## NaNbO3/SrZr0.25Sn0.75O3 heterojunction, (001) orientation, at the in-plane lattice constant of PbSn0.75Ti0.25O3
an ML model of a dielectric-dependent hybrid + SOC results
remark: this method failed a lab check
hole barrier from the first layer into the second: 0.75 eV

## monolayer Bi2Se3 on TiS2
ML-r2SCAN+rVV10 results
unrelaxed work of separation: 0.25 J/m²